Estimates, from a fitted model

For each compound: ML-estimated Debye θ [K]; ML-estimated bulk modulus [GPa]; ML-estimated hardness [GPa]; ML-estimated thermal conductivity k [W m⁻¹ K⁻¹]
Ca<sub>2</sub>H<sub>2</sub>W<sub>2</sub>O<sub>7</sub>: 330 80 6.0 3.1
Tb0.2Ti0.8Se2: 237 48 2.1 1.4
Ti2PdC: 427 170 6.9 20
Au<sub>0.2</sub>Pt<sub>0.8</sub>Te<sub>2</sub>: 199 62 1.8 3.2
RbPTe<sub>3</sub>Ag: 133 18 1.2 0.51
Rb<sub>3</sub>In<sub>2</sub>Si<sub>3</sub>S<sub>3</sub>N<sub>5</sub>: 324 61 4.6 2.5
Er<sub>5</sub>PdKr<sub>2</sub>: 169 56 2.7 4.3
Ta<sub>0.87</sub>Re<sub>0.13</sub>: 276 220 4.4 31
YIPt: 166 44 2.5 1.6
TbCoGe<sub>3</sub>: 326 100 3.5 17
Al9GaCo2: 482 110 5.9 27
FeLaP<sub>2</sub>HMnO<sub>9</sub>: 451 90 5.7 2.2
Nb<sub>0.94</sub>Zr<sub>0.06</sub>: 261 170 1.7 27
Li<sub>7</sub>Co: 306 19 0.35 43
PrRhSb: 241 100 4.4 6.7
Zr<sub>6</sub>CoSn<sub>6</sub>Pt: 318 120 6.2 4.5